Rough figures, taken from calculations and perturbed at random

compound & symmetry & system & functional & remark & result \\
\hline
cuprite cuprous oxide & Pn$\bar{3}$m, #224 & migration of the germanium interstitial, +2 charge state & approximate HSE & - & migration barrier (in all three dimensions) 0.27 eV \\
ZnTe & F-43m & Ge migration by the interstitial mechanism, zinc-blende, charge +2 & approximate HSE & - & migration barrier (in all three dimensions) 1.31 eV \\
BN & P63/mmc & Au migration by the interstitial mechanism, hexagonal, charge +1 & approximate r²SCAN & - & migration barrier (within the (0 0 1) plane) 0.08 eV \\
wurtzite gallium nitride & P6$_3$mc, #186 & migration of the lanthanum interstitial, +3 charge state & approximate r²SCAN & In r2SCAN a form with the displaced host atom further from the guest, or the host further rearranged, lies up to 0.8 eV below the lowest compact form & migration barrier (within the (0 0 1) plane) 1.22 eV \\
SnO & P4/nmm & W migration by the interstitial mechanism, tetragonal, charge +3, unpaired electrons: 1 & approximate r²SCAN & r2SCAN's barrier changed by +0.41 eV from the smaller supercell to the larger, so it may not be converged in the cell's size & migration barrier (within the (0 0 1) plane) 2.11 eV \\
bcc molybdenum & Im$\bar{3}$m, #229 & migration of the Re$_{Mo}$–v$_{Mo}$ pair & approximate r²SCAN & - & migration barrier (in all three dimensions) 1.92 eV \\
rutile germanium dioxide & P4$_2$/mnm, #136 & migration of the boron interstitial, +3 charge state & approximate HSE & - & migration barrier (along [0 0 1]) 0.95 eV \\
θ-alumina & C2/m, #12 & migration of the Ga$_{Al}$–v$_{Al}$ pair, -3 charge state & approximate r²SCAN & - & migration barrier (along [0 1 0]) 2.99 eV \\
monoclinic zirconia & P2$_1$/c, #14 & migration of the lanthanum interstitial, +3 charge state & approximate HSE & - & migration barrier (along [1 -1 0]) 2.22 eV \\
CdTe & F-43m & Ru migration by the interstitial mechanism, zinc-blende, charge 0, unpaired electrons: 2 & approximate r²SCAN & The search reached its limit of time before it had tried every likely hop, so a lower path is likelier than usual & migration barrier (in all three dimensions) 0.18 eV \\
rock-salt titanium nitride & Fm$\bar{3}$m, #225 & migration of the boron interstitial & approximate r²SCAN & - & migration barrier (in all three dimensions) 1.19 eV \\
zircon-type ZrSiO$_4$ & I4$_1$/amd, #141 & migration of the tantalum interstitial, +5 charge state & approximate HSE & - & migration barrier (along [0 0 1]) 1.96 eV \\
MgO & Fm-3m & In migration by the interstitial mechanism, rock-salt, charge +1 & approximate r²SCAN & - & migration barrier (in all three dimensions) 1.15 eV \\
HfZrO4 & Pc & S migration by the interstitial mechanism, ordered ferroelectric, charge -2 & approximate r²SCAN & In r2SCAN a form with the displaced host atom further from the guest, or the host further rearranged, lies up to 0.2 eV below the lowest compact form & migration barrier (within the (0 1 0) plane) 1.52 eV \\
β-silicon nitride & P6$_3$/m, #176 & migration of the iron interstitial, +1 charge state, unpaired electrons: 3 & approximate r²SCAN & - & migration barrier (along [0 0 1]) 0.59 eV \\
fluorite-type calcium fluoride & Fm$\bar{3}$m, #225 & migration of the boron interstitial, +3 charge state & approximate r²SCAN & 1 of the search's elastic bands or relaxations gave no result, which could hide a lower path & migration barrier (in all three dimensions) 1.41 eV \\